BeHfPoO5 in P21/c was studied in ML-r2SCAN meta-GGA, where its high-frequency dielectric constant ε∞ (r2SCAN) equals 4.7.